Machine-learning estimates, not calculations

At the estimated HSE06 level, Ba on Hf's site next to interstitial O in monoclinic HfO2 (space group P21/c) (remark: shallow levels aren't counted) shows a transition level above valence band (0/-2) of 1.88 eV.